# ML estimates for real and hypothetical materials (not calculations)

According to ML-r2SCAN, LaRu2GeSi in I4mm has a C$_{11}$ of 248 GPa.
According to ML-r2SCAN+rVV10, tetragonal Cu$_2$MgLiGeO$_6$ in I4/mmm, no. 139 has a R at λ = 550 nm of 17 %.
At the ML-r2SCAN level, trigonal cobalt aluminum silicide CoAl$_6$Si in P-3m1, no. 164 shows a magnetic energy difference ΔE = E$_{other}$ − E$_{FM}$ (lowest-energy other order) of 0 meV per magnetic atom.
According to ML-r2SCAN, Y2TaRuGe2 in P-4m2 has a DOS spin polarization at E$_F$ of 24 %.